formula; symmetry; case; method; remark; result
InLiMg₂S₄; P2₁, monoclinic; -; ML-r2SCAN; -; electronic contribution to the dielectric constant 4.13
Al₂MnRh₃; P4/mmm, tetragonal; -; ML-r2SCAN; -; G 109 GPa
AuTa₇Te₁₆; P1, triclinic; -; ML-r2SCAN+rVV10; -; predicted electronic band gap 0.00 eV
O₄UY; I4₁/amd, tetragonal; U_Y + Y_U antisite pair, charge: 0; ML-r2SCAN; -; E_f (close antisite pair) 1.07 eV
CoFeZr; Imma, orthorhombic; (001)-oriented surface; ML-r2SCAN; -; O adsorption energy (r2SCAN) -2.76 eV
F₆SnZn; R3̄, rhombohedral; S on the F site; ML-HSE06; further charges may be stable; (0/−) CTL above the VBM 4.93 eV
Ce₂HfO; Pnna, orthorhombic; (210)-oriented surface; ML-RPBE; -; energy of nitrogen adsorption with the revised Perdew–Burke–Ernzerhof (RPBE) functional -2.72 eV
C₈ReW₇; P6̄m2, hexagonal; -; ML-r2SCAN; -; heat of formation -0.13 eV per atom
Ag₂In₂Te₅Zn; Cm, monoclinic; -; an ML model of an optimally tuned hybrid with spin-orbit coupling; -; predicted electronic band gap 0.90 eV
Pm-3m NiAl(111) on Fm-3m Cs2SnCl6(111); -; -; ML-r2SCAN+rVV10; this method failed a lab check; interface separation energy 0.81 J/m2
Zr24CrGe37; F-43m; -; ML-r2SCAN; -; plasma frequency 1.85 eV
Al₂₆Zr₁₄.₃Si₃O₂₂.₇N₃₄ glass; -; -; ML-r2SCAN+rVV10; a learned potential made the glass; Young's modulus (Y) 173 GPa